Within ML-r²SCAN+SOC, C28H24Cl2O4S4 in R-3 is found to have a valence-band spin-splitting coefficient α of 0.0000 eV Å.
Within ML-r²SCAN+SOC, Sr5Zr3BBrO12 in Cm is found to have a valence-band spin-splitting coefficient α of 0.0861 eV Å.